Values estimated by a neural network for possibly hypothetical materials (not first-principles results)

VRuAs2 [P21/m] by ML-r2SCAN → net magnetization 0.000 μB/atom
N4Pt [P2/m] by ML-r2SCAN+rVV10 → net magnetization 0.000 μB/atom
BiPd2BaAs [P21/m] by ML-r2SCAN → net magnetization 0.000 μB/atom
MnCoFrRbSe3 [P-1] by ML-r2SCAN → net magnetization 0.000 μB/atom
ZrTiTa2 [F-43m] by ML-r2SCAN → net magnetization 0.256 μB/atom
CoCr2Si3 [Cmmm] by ML-r2SCAN → net magnetization 0.012 μB/atom
Na3Ac2(BO3)3 [C2/c] by ML-r2SCAN → net magnetization 0.000 μB/atom
Al4YNaSe8 [R3m] by ML-r2SCAN → net magnetization 0.000 μB/atom